ML-r2SCAN meta-GGA predicts that LaTeO3 (space group Pbcm) (remark: without LO-TO splitting) has a highest-frequency Γ mode without LO–TO splitting of 714 1/cm.
ML-r2SCAN meta-GGA gives Zn2CdSiSe4 (space group P-3m1) (remark: without LO-TO splitting) a highest-frequency Γ mode without LO–TO splitting of 351 1/cm.
ML-r²SCAN+U gives BiGaF6 (space group P-1) (remark: without LO-TO splitting) a highest-frequency Γ mode without LO–TO splitting of 573 1/cm.
ML-r²SCAN+U predicts that Bi2CrAlO6 (space group R3) (remark: without LO-TO splitting) has a highest-frequency Γ mode without LO–TO splitting of 699 1/cm.